Learned estimates of DFT results for possibly hypothetical materials:

ML-r2SCAN predicts that Ca1 Fe1 Y2 in C2/m has a density of states at the Fermi level of 0.81 per eV per atom.
ML-r2SCAN gives Au3Pd2Si9 in P21/m a density of states at the Fermi level of 0.187 per eV per atom.